Rough figures, taken from calculations and perturbed at random.

The approximate HSE prediction for the migration barrier height along [0 0 1] of In migration by the interstitial mechanism in HfO2 (Pca21, polar orthorhombic, charge +3) (remark: r2SCAN's barrier changed by +0.53 eV from the smaller supercell to the larger, so it may not be converged in the cell's size) is 2.2 eV.
If approximate HSE is used for Ti interstitial migration in indium monophosphide (q = +2, unpaired electrons: 2), the resulting migration barrier for 3D percolation is 1.43 eV.
With the approximate HSE functional, the migration barrier for 3D percolation for Pt interstitial migration in zinc-blende ZnS (q = 0) works out to about 1.0 eV.
According to approximate HSE, the migration barrier height along [0 0 1] for In interstitial migration in zircon-type hafnium(IV) silicate (q = +1) equals about 0.46 eV.
As for In interstitial migration in tetragonal tin(II) oxide (q = +1), the (0 0 1) in-plane migration barrier with approximate HSE comes out at 0.03 eV.
